Reminder to self: ML-estimated linear thermal expansion coefficient of AlP6 = 10.1 10⁻⁶/K.